According to ML-r2SCAN meta-GGA, BaK2O9VY2 (C2/m, monoclinic) has a hole eff. mass of 4.1 m_0.
At the ML-r2SCAN+rVV10 level, Ba9GaH15I5 (P-6m2) shows a hole eff. mass of 3.7 m_0.
At the ML-r2SCAN+rVV10 level, In2KRbS4 (P63/mmc, hexagonal) shows a hole eff. mass of 1.49 m_0.
According to ML-r2SCAN meta-GGA, ClH2IS2Sr2 (Cm, monoclinic) has a hole eff. mass of 1.50 m_0.
According to ML-r2SCAN+U, CuF20Sb2Xe4 (I-4, tetragonal) has a hole eff. mass of 27.5 m_0.
At the ML-r2SCAN+U level, F6Fr2Mo (I4/mmm, tetragonal) shows a hole eff. mass of 27.9 m_0.
According to ML-r2SCAN+rVV10, CsI4In2K (P2/m, monoclinic) has a hole eff. mass of 1.82 m_0.
At the ML-r2SCAN meta-GGA level, F6Ga2Si (Fm-3m, cubic) shows a hole eff. mass of 2.67 m_0.
According to ML-r2SCAN+rVV10, BiGeKO4 (P21/c, monoclinic) has a hole eff. mass of 3.9 m_0.
At the ML-r2SCAN meta-GGA level, AlZrF7 (Cmme) shows a hole eff. mass of 5.7 m_0.
At the ML-r2SCAN+rVV10 level, BrCl21F3I7Mg14Sr2 (P21/c, monoclinic) shows a hole eff. mass of 3.21 m_0.
At the ML-r2SCAN+rVV10 level, AuNpRbS3 (Cmcm, orthorhombic) shows a hole eff. mass of 2.05 m_0.
According to ML-r2SCAN meta-GGA, GaO9SiSr3Ta (C2/c, monoclinic) has a hole eff. mass of 3.4 m_0.
According to ML-r2SCAN+rVV10, K3PoSe3Ta (R3m, rhombohedral) has a hole eff. mass of 1.54 m_0.
At the ML-r2SCAN+rVV10 level, CrGeSe3 (R-3, rhombohedral) shows a hole eff. mass of 1.41 m_0.
According to ML-r2SCAN+U, AgFeO8S2 (C2/m, monoclinic) has a hole eff. mass of 6.4 m_0.
According to ML-r2SCAN+rVV10, Na2LiCsBr4 (Cmcm) has a hole eff. mass of 3.06 m_0.
At the ML-r2SCAN+rVV10 level, BeCs4H6 (Cm, monoclinic) shows a hole eff. mass of 2.12 m_0.
According to ML-r2SCAN+rVV10, CsFrMoO2S2 (P-42m, tetragonal) has a hole eff. mass of 2.54 m_0.
According to ML-r2SCAN+rVV10, Lu4O3S3 (Pmma, orthorhombic) has a hole eff. mass of 0.86 m_0.
At the ML-r2SCAN meta-GGA level, BaKF5 (Immm) shows a hole eff. mass of 4.7 m_0.
According to ML-r2SCAN+rVV10, K8SnSb4 (Fd-3m) has a hole eff. mass of 3.8 m_0.
At the ML-r2SCAN+U level, BaC4Ni3O12 (R32, rhombohedral) shows a hole eff. mass of 3.8 m_0.
According to ML-r2SCAN meta-GGA, Bi2Cs4Mg (P21/c, monoclinic) has a hole eff. mass of 3.09 m_0.
At the ML-r2SCAN+U level, LaRh3O6 (C2/m) shows a hole eff. mass of 4.2 m_0.
According to ML-r2SCAN meta-GGA, MoO8Pb2W (I-4, tetragonal) has a hole eff. mass of 1.65 m_0.
At the ML-r2SCAN+rVV10 level, C24H18ZnSb8O2 (P-1) shows a hole eff. mass of 2.54 m_0.
According to ML-r2SCAN meta-GGA, Rb3Na(SeO4)2 (P-3m1) has a hole eff. mass of 8.5 m_0.
At the ML-r2SCAN+rVV10 level, InRb3Sb2 (Ibam, orthorhombic) shows a hole eff. mass of 1.81 m_0.
At the ML-r2SCAN meta-GGA level, GdIr3O6 (Cmc21, orthorhombic) shows a hole eff. mass of 2.38 m_0.
At the ML-r2SCAN meta-GGA level, Ba24Bi15SbO64 (R3m) shows a hole eff. mass of 9.9 m_0.
At the ML-r2SCAN, without spin-orbit coupling, averaged at 300 K, over all directions level, HgMgP4Sn2 (I-4, tetragonal) shows an avg. mh* of 0.54 m_0.